Output of a DFT surrogate for possibly hypothetical materials (not calculations).

formula, symmetry, theory, maximum plasma energy ħω_p [eV]
Y3Zn6In5Ag4, P2/m, ML-r2SCAN, 4.85